Approximate values: calculated results with some random noise added.

Result for diffusion of interstitial W in bixbyite Sc2O3 (Ia-3, q=+6) (remark: r2SCAN's barrier changed by -1.05 eV from the smaller supercell to the larger, so it may not be converged in the cell's size; In r2SCAN a form with the displaced host atom further from the guest, or the host further rearranged, lies up to 1.3 eV below the lowest compact form), approximate HSE06 level, migration barrier (in all three dimensions): about 2.49 eV.
In the approximate r2SCAN+rVV10 with HSE06 band edges description of monolayer Ca(OH)2 stacked on monolayer Bi2Te3, the electron barrier from the lower sheet into the upper is about 4.01 eV.
For the binding energy (positive if they attract) (Pd_Si(-1) + H_i(+1) → Pd_Si–H_i(0)) for Pd on Si's site next to interstitial H in diamond cubic Si (Fd-3m), the approximate HSE06 value is 1.78 eV.
Q: What is the approximate r2SCAN unrelaxed work of separation for amorphous HfSiO4 with a crystalline TaWN2 overlayer, interfacial oxygen 7 nm⁻² (remark: a learned potential made the glass)? A: 2.47 J/m².
We consider GaP on Si(001) with Mg incorporated on Si sites at the interface (2D concentration of 0.84×10¹⁴ atoms per cm²), for which the approximate r2SCAN segregation energy (from the interior of Si) is -1.85 eV.
Approximate HSE06 predicts the transition level below conduction band (+2/+1) for the Ca–H complex (Ca_Hf–H_i) in monoclinic HfO2 (P2_1/c) (remark: the host may rearrange around Ca_Hf–H_i(+2); the host may rearrange around Ca_Hf–H_i(+1)) to be about 5.2 eV.
Question: For Mg on Hf's site next to Ti on Hf's site in HfZrO4 (Pc, an ordered alloy), what is the transition level below conduction band (-3/-4) in approximate HSE06? Answer: 0.6 eV.
With exchange and correlation described by approximate HSE06, the segregation energy (from the interior of Si0.5Ge0.5) for Tl substituting for Ge or Si at the interface between Si0.5Ge0.5 and the Ge(001) substrate (2D concentration of 1.55×10¹⁴ atoms per cm²) (remark: the alloy is an ordered stand-in) is -0.2 eV.
[approximate HSE06] The binding energy (positive if they attract) (C_B(-1) + C_B(0) → C_B–C_B(-1)) for the C–C complex (C_B–C_B) in h-BN is 0.4 eV.
The binding energy (positive if they attract) (La_Hf(-1) + W_Hf(+1) → La_Hf–W_Hf(0)) for the La–W complex (La_Hf–W_Hf) in HfZrO4 (Pc, ordered alloy), according to approximate PBE0, is about 0.0 eV.
Evaluating the unrelaxed work of separation for a NiTe2 contact to single-layer GeS with approximate r2SCAN+rVV10 gives 0.48 J/m².
Modelling the AlP (001)/Ni2Si interface (remark: this method failed a lab check: a barrier's change between two contacts on one III–V crystal; this method failed a lab check: a barrier's change between two nitrides or other such compounds on Si or Ge) with approximate r2SCAN with HSE06 band edges, one finds that the electron barrier is 0.6 eV.
Within the approximate HSE06 + SOC approximation, the shift of the electron barrier for Sb for Si in plane 4 (site 3, with 4 Si as neighbours) at a contact of amorphous Ni0.50Si0.50 on Si, sample 4 takes the value -1.16 eV.
Result for Si with an amorphous B0.8Al0.2O1.5 overlayer (remark: a learned potential made the glass; this method failed its lab check), approximate r2SCAN with hybrid band edges level, electron barrier: about 2.68 eV.
